Formula & Functional & Remark & Result \\
\hline
Zn$_{0.375}$Hg$_{0.625}$Se/In$_{0.0625}$Al$_{0.9375}$As$_{0.375}$Sb$_{0.625}$ heterojunction grown on GaAs$_{0.375}$Sb$_{0.625}$(001) & ML-HSE06 with spin–orbit coupling & this method failed a lab check & conduction-band offset (In$_{0.0625}$Al$_{0.9375}$As$_{0.375}$Sb$_{0.625}$ minus Hg$_{0.625}$Zn$_{0.375}$Se) 1.43 eV \\
Ga$_{0.5625}$In$_{0.4375}$As/Ge heterojunction grown on GaAs(001) & ML-HSE06 with spin–orbit coupling & this method failed a lab check & conduction-band offset (Ge minus In$_{0.4375}$Ga$_{0.5625}$As) 0.31 eV \\
In$_{0.125}$Al$_{0.1875}$Ga$_{0.6875}$P/In$_{0.1875}$Al$_{0.8125}$As$_{0.3125}$P$_{0.6875}$ heterojunction grown on GaAs$_{0.3125}$P$_{0.6875}$(001) & ML-HSE06 with spin–orbit coupling & this method failed a lab check & conduction-band offset (In$_{0.1875}$Al$_{0.8125}$As$_{0.3125}$P$_{0.6875}$ minus In$_{0.125}$Al$_{0.1875}$Ga$_{0.6875}$P) -0.34 eV \\
Ga$_{0.5}$In$_{0.5}$As/AlP$_{0.4375}$As$_{0.5625}$ heterojunction grown on GaAs(001) & ML-HSE06 with spin–orbit coupling & this method failed a lab check & conduction-band offset (AlAs$_{0.5625}$P$_{0.4375}$ minus In$_{0.5}$Ga$_{0.5}$As) 0.26 eV \\
In$_{0.75}$Al$_{0.25}$As$_{0.8125}$P$_{0.1875}$/GaSb$_{0.5}$As$_{0.5}$ heterojunction grown on InP(001) & ML-HSE06 with spin–orbit coupling & this method failed a lab check & conduction-band offset (GaAs$_{0.5}$Sb$_{0.5}$ minus In$_{0.75}$Al$_{0.25}$As$_{0.8125}$P$_{0.1875}$) 0.22 eV \\
Ga$_{0.6875}$Al$_{0.3125}$Sb/Zn$_{0.375}$Cd$_{0.625}$Se$_{0.625}$Te$_{0.375}$ heterojunction grown on GaSb(110) & ML-HSE06 with spin–orbit coupling & this method failed a lab check & conduction-band offset (Zn$_{0.375}$Cd$_{0.625}$Se$_{0.625}$Te$_{0.375}$ minus Al$_{0.3125}$Ga$_{0.6875}$Sb) -0.68 eV \\
In$_{0.125}$Al$_{0.3125}$Ga$_{0.5625}$P/Al$_{0.75}$In$_{0.25}$P heterojunction grown on In$_{0.41}$Al$_{0.59}$As(001) & ML-HSE06 with spin–orbit coupling & this method failed a lab check & conduction-band offset (In$_{0.25}$Al$_{0.75}$P minus In$_{0.125}$Al$_{0.3125}$Ga$_{0.5625}$P) -0.02 eV \\
In$_{0.1875}$Al$_{0.8125}$As$_{0.5625}$P$_{0.4375}$/In$_{0.3125}$Al$_{0.375}$Ga$_{0.3125}$P heterojunction grown on In$_{0.125}$Al$_{0.875}$As(001) & ML-HSE06 with spin–orbit coupling & this method failed a lab check & conduction-band offset (In$_{0.3125}$Al$_{0.375}$Ga$_{0.3125}$P minus In$_{0.1875}$Al$_{0.8125}$As$_{0.5625}$P$_{0.4375}$) 0.02 eV \\
In0.625Ga0.375P0.875Sb0.125/ZnSe0.75S0.25 on GaAs(001) & ML-HSE06 with spin–orbit coupling & this method failed a lab check & conduction-band offset (ZnSe$_{0.75}$S$_{0.25}$ minus In$_{0.625}$Ga$_{0.375}$P$_{0.875}$Sb$_{0.125}$) 0.22 eV \\
InAs0.875P0.125/Zn0.9375Mg0.0625Se0.25Te0.75 on InAs0.375P0.625(001) & ML-HSE06 with spin–orbit coupling & this method failed a lab check & conduction-band offset (Zn$_{0.9375}$Mg$_{0.0625}$Se$_{0.25}$Te$_{0.75}$ minus InAs$_{0.875}$P$_{0.125}$) 1.21 eV \\
Al$_{0.875}$In$_{0.125}$P/Ga$_{0.5}$Al$_{0.5}$P heterojunction grown on AlAs$_{0.375}$P$_{0.625}$(001) & ML-HSE06 with spin–orbit coupling & this method failed a lab check & conduction-band offset (Al$_{0.5}$Ga$_{0.5}$P minus In$_{0.125}$Al$_{0.875}$P) 0.12 eV \\
GaSb/In$_{0.1875}$Al$_{0.8125}$As$_{0.375}$Sb$_{0.625}$ heterojunction grown on In$_{0.625}$Al$_{0.375}$As(001) & ML-HSE06 with spin–orbit coupling & this method failed a lab check & conduction-band offset (In$_{0.1875}$Al$_{0.8125}$As$_{0.375}$Sb$_{0.625}$ minus GaSb) 0.08 eV \\
In0.9375Ga0.0625As0.9375P0.0625/AlAs on AlAs0.375Sb0.625(001) & ML-HSE06 with spin–orbit coupling & this method failed a lab check & conduction-band offset (AlAs minus In$_{0.9375}$Ga$_{0.0625}$As$_{0.9375}$P$_{0.0625}$) 0.78 eV \\
MgS/Al$_{0.8125}$In$_{0.1875}$P heterojunction grown on InP(001) & ML-HSE06 with spin–orbit coupling & this method failed a lab check & conduction-band offset (In$_{0.1875}$Al$_{0.8125}$P minus MgS) -0.69 eV \\
Ga$_{0.125}$In$_{0.875}$As/In$_{0.0625}$Al$_{0.625}$Ga$_{0.3125}$As$_{0.4375}$Sb$_{0.5625}$ heterojunction grown on GaSb(110) & ML-HSE06 with spin–orbit coupling & this method failed a lab check & conduction-band offset (In$_{0.0625}$Al$_{0.625}$Ga$_{0.3125}$As$_{0.4375}$Sb$_{0.5625}$ minus In$_{0.875}$Ga$_{0.125}$As) 1.06 eV \\
MgTe/Cd0.875Mg0.125Te on CdTe(001) & ML-HSE06 with spin–orbit coupling & this method failed a lab check & conduction-band offset (Cd$_{0.875}$Mg$_{0.125}$Te minus MgTe) -0.93 eV \\
In$_{0.1875}$Al$_{0.625}$Ga$_{0.1875}$As/AlAs heterojunction grown on Al$_{0.4375}$Ga$_{0.5625}$As(001) & ML-HSE06 with spin–orbit coupling & this method failed a lab check & conduction-band offset (AlAs minus In$_{0.1875}$Al$_{0.625}$Ga$_{0.1875}$As) -0.17 eV \\
In$_{0.25}$Ga$_{0.75}$As$_{0.3125}$P$_{0.6875}$/GaP$_{0.4375}$As$_{0.5625}$ heterojunction grown on GaAs(001) & ML-HSE06 with spin–orbit coupling & this method failed a lab check & conduction-band offset (GaAs$_{0.5625}$P$_{0.4375}$ minus In$_{0.25}$Ga$_{0.75}$As$_{0.3125}$P$_{0.6875}$) 0.10 eV \\
In$_{0.5625}$Al$_{0.125}$Ga$_{0.3125}$As/InAs heterojunction grown on GaSb(001) & ML-HSE06 with spin–orbit coupling & this method failed a lab check & conduction-band offset (InAs minus In$_{0.5625}$Al$_{0.125}$Ga$_{0.3125}$As) -0.18 eV \\
In$_{0.125}$Ga$_{0.875}$As$_{0.375}$Sb$_{0.625}$/Mg$_{0.4375}$Cd$_{0.5625}$S heterojunction grown on Zn$_{0.625}$Cd$_{0.375}$Se(001) & ML-HSE06 with spin–orbit coupling & this method failed a lab check & conduction-band offset (Cd$_{0.5625}$Mg$_{0.4375}$S minus In$_{0.125}$Ga$_{0.875}$As$_{0.375}$Sb$_{0.625}$) -0.08 eV \\
Al0.1875Ga0.8125N/In0.25Al0.75N on AlN(0001) & ML-HSE06 with spin–orbit coupling & this method failed a lab check & conduction-band offset (In$_{0.25}$Al$_{0.75}$N minus Al$_{0.1875}$Ga$_{0.8125}$N) -0.28 eV \\
Mg$_{0.25}$Zn$_{0.75}$Se/In$_{0.0625}$Al$_{0.125}$Ga$_{0.8125}$P$_{0.875}$Sb$_{0.125}$ heterojunction grown on Si(001) & ML-HSE06 with spin–orbit coupling & this method failed a lab check & conduction-band offset (In$_{0.0625}$Al$_{0.125}$Ga$_{0.8125}$P$_{0.875}$Sb$_{0.125}$ minus Zn$_{0.75}$Mg$_{0.25}$Se) 0.10 eV \\
ZnTe/CdS$_{0.25}$Se$_{0.6875}$Te$_{0.0625}$ heterojunction grown on GaSb(110) & ML-HSE06 with spin–orbit coupling & this method failed a lab check & conduction-band offset (CdS$_{0.25}$Se$_{0.6875}$Te$_{0.0625}$ minus ZnTe) -1.34 eV \\
InAs/Cd$_{0.375}$Mg$_{0.625}$S$_{0.75}$Se$_{0.125}$Te$_{0.125}$ heterojunction grown on InAs$_{0.25}$P$_{0.75}$(001) & ML-HSE06 with spin–orbit coupling & this method failed a lab check & conduction-band offset (Cd$_{0.375}$Mg$_{0.625}$S$_{0.75}$Se$_{0.125}$Te$_{0.125}$ minus InAs) 0.90 eV \\
In0.25Al0.6875Ga0.0625As/Al0.6875Ga0.3125As0.3125Sb0.6875 on InP(001) & ML-HSE06 with spin–orbit coupling & this method failed a lab check & conduction-band offset (Al$_{0.6875}$Ga$_{0.3125}$As$_{0.3125}$Sb$_{0.6875}$ minus In$_{0.25}$Al$_{0.6875}$Ga$_{0.0625}$As) 0.24 eV \\
In$_{0.25}$Ga$_{0.75}$As$_{0.6875}$P$_{0.3125}$/AlP$_{0.1875}$As$_{0.8125}$ heterojunction grown on AlAs$_{0.125}$P$_{0.875}$(001) & ML-HSE06 with spin–orbit coupling & this method failed a lab check & conduction-band offset (AlAs$_{0.8125}$P$_{0.1875}$ minus In$_{0.25}$Ga$_{0.75}$As$_{0.6875}$P$_{0.3125}$) -0.26 eV \\
Cd0.5625Mg0.4375S/In0.6875Ga0.3125P on Zn0.875Cd0.125Se(001) & ML-HSE06 with spin–orbit coupling & this method failed a lab check & conduction-band offset (In$_{0.6875}$Ga$_{0.3125}$P minus Cd$_{0.5625}$Mg$_{0.4375}$S) 0.03 eV \\
Al$_{0.875}$In$_{0.125}$As/Hg$_{0.0625}$Zn$_{0.9375}$S$_{0.8125}$Te$_{0.1875}$ heterojunction grown on Ge(110) & ML-HSE06 with spin–orbit coupling & this method failed a lab check & conduction-band offset (Hg$_{0.0625}$Zn$_{0.9375}$S$_{0.8125}$Te$_{0.1875}$ minus In$_{0.125}$Al$_{0.875}$As) -0.28 eV \\
ZnTe$_{0.3125}$S$_{0.6875}$/Ge heterojunction grown on GaAs(001) & ML-HSE06 with spin–orbit coupling & this method failed a lab check & conduction-band offset (Ge minus ZnS$_{0.6875}$Te$_{0.3125}$) -0.15 eV \\
In0.0625Ga0.9375As/In0.125Ga0.875As0.875P0.125 on Si(001) & ML-HSE06 with spin–orbit coupling & this method failed a lab check & conduction-band offset (In$_{0.125}$Ga$_{0.875}$As$_{0.875}$P$_{0.125}$ minus In$_{0.0625}$Ga$_{0.9375}$As) 0.00 eV \\
In$_{0.125}$Al$_{0.5625}$Ga$_{0.3125}$N/ZnO heterojunction grown on ZnO(0001) & ML-HSE06 with spin–orbit coupling & this method failed a lab check & conduction-band offset (ZnO minus In$_{0.125}$Al$_{0.5625}$Ga$_{0.3125}$N) -0.63 eV \\
Ga$_{0.5}$In$_{0.5}$As/GaSb$_{0.9375}$P$_{0.0625}$ heterojunction grown on GaSb(001) & ML-HSE06 with spin–orbit coupling & this method failed a lab check & conduction-band offset (GaP$_{0.0625}$Sb$_{0.9375}$ minus In$_{0.5}$Ga$_{0.5}$As) 0.73 eV \\